ML estimates for real and hypothetical materials.

ML-r²SCAN gives a neutral Mn vacancy in Ra4U14Mn23 (Cmmm) (Mn-rich) a unrelaxed formation energy of 1.0 eV. ML-r²SCAN gives La2Ni5Au5 (Pmmm) an interband ε2 (3 eV) of 11. ML-r2SCAN+rVV10 gives a-Ge-Ca-Hf-O-N (cation ratio Ge:Ca:Hf = 69:23:8, N/(N+O) = 0.28) (remark: a learned potential made the glass) a mean coordination of the cations of 4.8. ML-r2SCAN+rVV10 gives HgSiS3 (Pnma) an estimated least direct gap slope with log volume of 0.2 eV.